Estimates, from a fitted model

Answer: the room-temperature ML-estimated electrical resistivity of LaNiP3 is 154 μΩ cm.